Estimated by a model fitted to DFT

cubic HoTl(100) on hexagonal NiSb(10-11) by estimated r2SCAN+rVV10 -> ideal work of separation 3.26 J m⁻²
P-3m1 Sb2Te(0001) on Im-3m Cr(110) by estimated r2SCAN+rVV10 -> ideal work of separation 1.92 J m⁻²
hexagonal Ti2GaC(0001) on orthorhombic CrB4(001) by estimated r2SCAN+rVV10 -> ideal work of separation 4.82 J m⁻²
rhombohedral NaInSe2(11-20) on cubic SrF2(110) by estimated r2SCAN+rVV10 -> ideal work of separation 0.65 J m⁻²
Ir(111) bonded to NiSi2(111) by estimated r2SCAN+rVV10 (remark: this method has passed no lab check, and failed one on pairs that react) -> ideal work of separation 4.25 J m⁻²
cubic PdGa(110) on cubic InP(110) by estimated r2SCAN+rVV10 (remark: this method failed a lab check: work of separation) -> ideal work of separation 1.68 J m⁻²
cubic Cu(111) on tetragonal Sr4P2O(001) by estimated r2SCAN+rVV10 (remark: this method failed a lab check: work of separation) -> ideal work of separation 1.21 J m⁻²
Ti(0001) bonded to ZrSi(210) by estimated r2SCAN+rVV10 (remark: this method has passed no lab check, and failed one on pairs that react) -> ideal work of separation 3.78 J m⁻²
Li(110) on CaTiO3(100) (orthorhombic perovskite structure) by estimated r2SCAN+rVV10 (remark: this method failed a lab check: a work of adhesion's change between two substrates) -> ideal work of separation 1.37 J m⁻²
P63/mmc Tc(0001) on P-3m1 CaMg2As2(0001) by estimated r2SCAN+rVV10 (remark: this method failed a lab check: work of separation) -> ideal work of separation 1.81 J m⁻²
Fe(110) bonded to tetragonal zirconia-type ZrO2(001) by estimated r2SCAN+rVV10 (remark: this method failed a lab check: a work of adhesion's change between two substrates) -> ideal work of separation 1.82 J m⁻²
orthorhombic Nb2C(100) on hexagonal YSi2(10-11) by estimated r2SCAN+rVV10 -> ideal work of separation 2.81 J m⁻²
hexagonal TaSi2(0001) on hexagonal ScB2(10-11) by estimated r2SCAN+rVV10 -> ideal work of separation 3.4 J m⁻²
cubic HoTe(100) on cubic LiAlGe(110) by estimated r2SCAN+rVV10 (remark: this method failed a lab check: work of separation) -> ideal work of separation 0.95 J m⁻²
C2/c Ta6S(10-1) on R-3 Mo3Te4(10-11) by estimated r2SCAN+rVV10 -> ideal work of separation 1.8 J m⁻²
Fm-3m Rb2SnCl6(100) on Fm-3m LiF(100) by estimated r2SCAN+rVV10 -> ideal work of separation 0.15 J m⁻²
Co(0001) on Si-ended V3Si(111) (A15 structure) by estimated r2SCAN+rVV10 (remark: this method has passed no lab check, and failed one on pairs that react) -> ideal work of separation 4.29 J m⁻²
cubic Ti3InN(100) on cubic TbZn(110) by estimated r2SCAN+rVV10 -> ideal work of separation 2.79 J m⁻²
orthorhombic MoGe2(001) on hexagonal Mg(10-11) by estimated r2SCAN+rVV10 -> ideal work of separation 2.34 J m⁻²
TaN(10-10) [P-6m2] on orthorhombic LaRh(111) by estimated r2SCAN+rVV10 -> ideal work of separation 2.13 J m⁻²
R-3c LaCuO3(01-12) on I4/mmm Hf3Te2(001) by estimated r2SCAN+rVV10 -> ideal work of separation 0.8 J m⁻²
cubic Cu(111) on cubic AuZn(100) by estimated r2SCAN+rVV10 -> ideal work of separation 2.99 J m⁻²
cubic Mg3NF3(100) on tetragonal SnO(001) by estimated r2SCAN+rVV10 -> ideal work of separation 0.32 J m⁻²
rhombohedral LiPb(01-12) on orthorhombic CaB2O4(001) by estimated r2SCAN+rVV10 (remark: this method failed a lab check: work of separation) -> ideal work of separation 0.43 J m⁻²
hexagonal Ho(10-10) on orthorhombic CaBr2(010) by estimated r2SCAN+rVV10 (remark: this method failed a lab check: work of separation) -> ideal work of separation 0.58 J m⁻²
cubic V3Ge(110) on hexagonal TaGe2(10-10) by estimated r2SCAN+rVV10 -> ideal work of separation 5.04 J m⁻²
cubic Pd3Sn(100) on tetragonal Gd2BiO2(001) by estimated r2SCAN+rVV10 -> ideal work of separation 3.5 J m⁻²
tetragonal CoPt(001) on hexagonal WC(10-11) by estimated r2SCAN+rVV10 -> ideal work of separation 4.7 J m⁻²
cubic NdTe(100) on orthorhombic GeAsSe(001) by estimated r2SCAN+rVV10 (remark: this method failed a lab check: work of separation) -> ideal work of separation 0.66 J m⁻²
tetragonal NbAs(001) on cubic LaRh2(100) by estimated r2SCAN+rVV10 -> ideal work of separation 3.83 J m⁻²
orthorhombic WP2(010) on tetragonal Mo5Ge3(100) by estimated r2SCAN+rVV10 -> ideal work of separation 2.19 J m⁻²
orthorhombic Sb2Se3(100) on cubic KH(110) by estimated r2SCAN+rVV10 -> ideal work of separation 0.52 J m⁻²